Machine-learning estimates for possibly hypothetical materials.

With ML-r2SCAN+U, we obtain for a neutral V_O center in trigonal GeMo2O8 (P-31c, #163) (O-rich regime) a defect formation energy of 3.6 eV.

Calculations on TiPtSn(100) with a ZrSi2(001) overlayer with ML-r2SCAN+rVV10 with HSE06 band edges (remark: this method failed a lab check) yield a Schottky barrier to the conduction band of 0.7 eV.

With ML-r2SCAN+rVV10, we obtain for Ba2GeSe4 (Pnma) a formation energy per atom of -1.6 eV atom⁻¹.

With ML-r2SCAN+rVV10, we obtain for Cu(111) on a La10Si8O3(10-10) substrate (remark: this method failed a lab check) a W_sep of 2.2 J/m^2.

Calculations on monoclinic BiOCl (Cm, #8) with ML-r2SCAN and r2SCAN+rVV10 yield a static k value of 28.

With ML-r2SCAN, quasi-harmonic to first order, we obtain for orthorhombic Ta2Zn4Te6S3 (C222_1, #20) a r2SCAN-calculated average linear thermal expansivity at T = 300 K of 11 ppm/K.

Calculations on SrCaSn(100) on a V2O5(001) substrate with ML-r2SCAN+rVV10 (remark: this method failed a lab check) yield a W_sep of 2.6 J/m^2.

Calculations on CoSi(110) on a hexagonal Si3N4(10-10) substrate, lattice match 2 with ML-r2SCAN+rVV10 (remark: this method failed a lab check) yield a W_sep of 2.4 J/m^2.

Calculations on oxygen interstitial migration in hexagonal Ti2LiO (P6_3/mmc, #194) (path: the easiest) with ML-r2SCAN on a learned potential's paths yield a diffusion barrier of 1.5 eV.

Calculations on a monoclinic NaMgInBi2(001) slab (P2/m, #10) with ML-r2SCAN+rVV10 yield a work function of 3.0 eV.

Calculations on a bilayer of CdBr2 with ML-r2SCAN+rVV10 (remark: this method failed a lab check) yield a work of separation W_sep of 0.18 J/m^2.

Calculations on amorphous P72Ag28 oxynitride with 50% N with ML-r2SCAN+rVV10 (remark: a learned potential made the glass) yield a material density of 4.0 g/cm³.